Wherever a method is named below, the value is a machine-learned estimate of what it would give, not a calculation or measurement. Some random noise has been added.

Result for interstitial Ag in the interfacial region of WGe2 (MoSi2 type)/Si(110) (remark: an idealized interface), estimated r2SCAN level, segregation energy per dopant atom: -1.9 eV.
Method: estimated r2SCAN; property: interface segregation energy; structure: an interface between amorphous Y2O3 and Si(001) containing the Hf_i defect (remark: an idealized interface; a learned potential made the glass); value: about -1.62 eV.
Within the estimated r2SCAN approximation, the segregation energy per dopant atom for the Pd/Si(111) heterointerface hosting Al on a host lattice site (remark: an idealized interface) takes the value -1.2 eV.
Estimated r2SCAN puts the dopant segregation energy for a substitutional P atom at the boundary between Si(111) and a film of BaGe (remark: an idealized interface) at -1.57 eV.
This section concerns YGe (CrB type) on Si(001) with a substitutional Al atom at the interface (remark: an idealized interface), whose interfacial segregation energy in estimated r2SCAN is about -0.88 eV.
Question: For a single Co interstitial located at the SiGe(110)/Ta boundary (remark: an idealized interface), what is the solute segregation energy (energy with the dopant at its preferred interface site less that with it in the semiconductor) in estimated r2SCAN? Answer: -2.39 eV.
For one Se atom in place of a host Si atom in the interfacial region of HfOs/Si(110) (remark: an idealized interface), the estimated r2SCAN interfacial segregation energy is -1.9 eV.
According to estimated r2SCAN, the energy of segregation (dopant at the optimal interface site minus dopant in the semiconductor) for the Be/Si(110) interface with the S_i defect (remark: an idealized interface) equals -1.7 eV.
In this work, the dopant segregation energy (positive if the dopant prefers the semiconductor interior to every interface site) for the Fe interstitial placed at the amorphous Sc0.9Al0.1O1.5-on-Si(001) interface (remark: an idealized interface; a learned potential made the glass) at the estimated r2SCAN level is -0.71 eV.
The value we adopt for the estimated r2SCAN best-site segregation energy of the Ta interstitial at the interface of Ni2Si on Ge(111) (remark: an idealized interface) is -2.9 eV.
